Estimates, from a fitted model

For each compound: ML-estimated band gap [eV]; ML-estimated bulk modulus K [GPa]
silver iron sulfide (Ag2FeS), 0.73 74
Cr0.4Rh0.6Se3, 0.59 48.3
SbTeRu0.6Fe0.4 (No. 14), 0.22 96
aluminum gallium oxide (Al1.1Ga0.9O3), 6.41 224
barium rubidium tin telluride (BaRb2SnTe4), 1.57 15.1
AgBSe2, 2.78 69
ClCs6Tb21Te34 (No. 12), 1.11 28.5
V4Zn6CuS17, 1.50 37.1